Estimated by a model fitted to DFT

When vacancy-assisted Zr on Si sites (with V_Si) [0] in 3C-SiC is calculated with ML-HSE06, the migration barrier is 5.65 eV.
We ran ML-estimated HSE on the complex formed by a substitutional Sn dopant and vanadium at an interstitial site in Si-I and found that its E_bind for Sn_{Si} (q = 0) + vanadium_{i} (q = +2) ⇌ (Sn_{Si}–vanadium_{i}) (q = +2) (> 0 is attractive) is 0.13 eV.
We ran ML-HSE06 on Na on Al's site next to Ta on Al's site in θ-Al2O3 and found that its binding energy when E_F lies at mid-gap is 2.17 eV.
When the Te_As-H_i complex in CuAu-I ordered InGaAs2 (P-4m2) (an ordered alloy) is calculated with estimated HSE06 (remark: shallow levels aren't counted), the ε(+2/0) measured down from the conduction band edge is 0.09 eV.
We ran ML-estimated HSE06 on the nearest-neighbour configuration of the C_Ge substitutional defect and substitutional I on the Ge site in Ge-I and found that its energy released by the reaction C_Ge(0) + I_Ge(+1) → C_Ge–I_Ge(+1) is 0.82 eV.
When As(i) with charge +5 in tetragonal ZrO2 is calculated with ML-estimated HSE06, the activation energy for migration is 2.69 eV.
When Hf on the Si sublattice and N at an interstitial site on neighbouring sites in α-quartz SiO2 is calculated with estimated HSE06, the binding energy (positive if they attract) (Hf_Si(0) + N_i(+2) → Hf_Si–N_i(+2)) is 0.53 eV.
When manganese replacing a silicon atom beside a La_Hf substitution in hafnon, HfSiO4 is calculated with surrogate HSE06 (remark: shallow levels aren't counted), the distance of the -2/-3 level below the conduction band is 2.69 eV.
We ran estimated HSE06 on the Be_C-Be_C complex in cubic diamond (C) (remark: shallow levels aren't counted) and found that its ε(-2/-3) − E_V is 4.95 eV.
We ran estimated HSE06 on Cd at a site normally held by Hf immediately neighbouring Nb substituting for Hf in polar orthorhombic HfO2 and found that its Fermi-level-dependent binding energy at the conduction band's bottom is -0.93 eV.
We ran surrogate HSE06 on the Nb_Si-Cr_i pair in β-Si3N4 (remark: shallow levels aren't counted) and found that its transition level above valence band (+2/+1) is 2.03 eV.
When Ga on Y's site next to Si on O's site in C-type Y2O3 is calculated with ML-HSE06 (remark: shallow levels aren't counted), the E(0/-1) − E_VBM is 3.6 eV.
We ran surrogate HSE06 on the S interstitial directly beside the S interstitial in molybdenite (MoS2) (P63/mmc) and found that its binding energy for S_i(0) + S_i(+1) → S_i–S_i(+1) is 1.25 eV.
When Ge at a site normally held by O paired with an empty Ge lattice site at nearest-neighbour distance in rutile GeO2 (P42/mnm) is calculated with ML-predicted HSE06 (remark: shallow levels aren't counted), the transition level above valence band (+5/+4) is 0.48 eV.
When a nearest-neighbor pair of a Mn atom at an interstitial site and interstitial Mn in bixbyite Sc2O3 is calculated with ML-estimated HSE06 (remark: shallow levels aren't counted), the transition level below conduction band (+2/+1) is 1.98 eV.
When substitutional hafnium on the gallium sublattice paired with rhenium on the gallium site in monoclinic Ga2O3 is calculated with ML-predicted HSE06, the pair binding energy (Hf_Ga(+1) + Re_Ga(0) → Hf_Ga–Re_Ga(+1)) is 0.14 eV.
We ran estimated HSE06 on the O vacancy and Ge substituting for La on neighbouring sites in rhombohedral LaAlO3 (R-3c) and found that its binding energy of the complex formed via Ge_La(+1) + v_O(+2) → Ge_La–v_O(+3) is 0.46 eV.
We ran ML-estimated HSE06 on P occupying one N site and a single La atom replacing Ga on neighbouring sites in wurtzite GaN (P63mc) (remark: shallow levels aren't counted) and found that its thermodynamic +1/0 level above the valence band is 0.65 eV.
When a complex of Mg substituting for La and Zr on the La sublattice at nearest-neighbour separation in hexagonal La2O3 (P-3m1) is calculated with surrogate HSE06, the energy lowering upon pairing, Mg_La(-1) + Zr_La(-1) → Mg_La–Zr_La(-2) is 0.19 eV.
We ran surrogate HSE06 on N at an interstitial site and one Ca atom in place of a host Al atom side by side in wurtzite AlN and found that its complex binding energy for total charge 0 is 1.05 eV.
We ran estimated HSE06 on a single N atom replacing P and a vacancy on the In sublattice side by side in zinc-blende InP (F-43m) and found that its binding energy (attraction positive) for N_P(0) + v_In(0) → N_P–v_In(0) is 0.16 eV.
When Zr_int in charge state +4 in LiTaO3 (R3c) (rhombohedral) is calculated with ML-HSE06, the migration barrier is 3.4 eV.
We ran ML-estimated r2SCAN on Zr interstitial, q = 0 in ZnTe (zinc-blende) and found that its migration barrier is 1.36 eV.
We ran surrogate HSE06 on B on Mg's site next to Ge on Mg's site in rock-salt MgO (remark: shallow levels aren't counted) and found that its -1/-2 ionization level above the VBM is 6.22 eV.
We ran ML-predicted HSE06 on diffusing Mn interstitials [+1] in ZnSe (F-43m) (zinc-blende) and found that its energy barrier for diffusion (excluding formation) is 0.67 eV.
We ran surrogate HSE06 on a complex of substitutional Se on the O sublattice and Sr replacing a Be atom in wurtzite BeO and found that its binding energy (positive if they attract) (Se_O(0) + Sr_Be(0) → Se_O–Sr_Be(0)) is 0.52 eV.
When the Ba_Ga-K_i complex in cubic GaAs is calculated with ML-estimated HSE06, the binding energy (positive if they attract) (Ba_Ga(-1) + K_i(+1) → Ba_Ga–K_i(0)) is 0.5 eV.
We ran surrogate HSE06 on a Mg atom occupying a Hf site paired with interstitial Li in Hf0.5Zr0.5O2 in hafnia's polar orthorhombic form, with Hf and Zr in alternate (001) planes and found that its binding energy (positive if they attract) (Mg_Hf(-2) + Li_i(+1) → Mg_Hf–Li_i(-1)) is 0.97 eV.